Approximate values: calculated results with some random noise added.

The binding energy (positive if they attract) (Sn_Si(0) + Na_i(-1) → Sn_Si–Na_i(-1)) that approximate r²SCAN assigns to a Na–Sn defect pair (Na(i)–Sn(Si)) in alpha-quartz SiO2 (remark: the host may rearrange around Sn_Si–Na_i(-1); the host may rearrange around Na_i(-1)) is about 3.6 eV.
Next is a P–C defect pair (PSi–CN) in Si2N2O (Cmc21, No. 36), where approximate r²SCAN puts the binding energy (positive if they attract) (C_N(-1) + P_Si(-1) → C_N–P_Si(-2)) at -0.24 eV.
The approximate r²SCAN result for the binding energy (positive if they attract) (Sc_Ga(0) + Be_i(+2) → Sc_Ga–Be_i(+2)) of a Be–Sc defect pair (Be(i)–Sc(Ga)) in GaN is about 0.1 eV.
For a Mg–Al defect pair (MgSi–AlSi) in α-quartz SiO2 (P3221, No. 154) (remark: the host may rearrange around Al_Si–Mg_Si(+1); the host may rearrange around Mg_Si(+1); a lower state of Mg_Si(+1) may be missing), the binding energy (positive if they attract) (Al_Si(0) + Mg_Si(+1) → Al_Si–Mg_Si(+1)) expected from approximate HSE is about 2.19 eV.
Estimated binding energy (positive if they attract) (Ga_Zn(+1) + Si_Ga(+1) → Ga_Zn–Si_Ga(+2)) for Ga on Zn's site next to Si on Ga's site in InGaZnO4 (P2/m, an ordered alloy) (approximate r²SCAN): 0.09 eV.
We report the approximate HSE binding energy (positive if they attract) (O_N(+1) + v_N(+1) → O_N–v_N(+2)) for a vacancy–O defect pair (VN–ON) in hexagonal BN (remark: O_N–v_N can rearrange into a lower defect) as -1.57 eV.
The approximate HSE data give the binding energy (positive if they attract) (Fermi level at the valence band's top) for a Si–F defect pair (SiHf–FO) in zircon-type HfSiO4 (remark: the host may rearrange around Si_Hf(+2)) as about 0.82 eV.
For reference, the approximate HSE binding energy (positive if they attract) (Fermi level at mid-gap) for a vacancy–C defect pair (VSi–CSi) in zinc-blende Si0.5Ge0.5 (modeled as an ordered alloy) (remark: C_Si–v_Si can rearrange into a lower defect; C_Si(0) can rearrange into a lower defect) is -0.04 eV.
